non-crystalline Hf-Zr-O (cation ratio Hf:Zr = 80:20) | ML-DFT (r2SCAN) (remark: a learned potential made the glass) | static dielectric constant: 20.3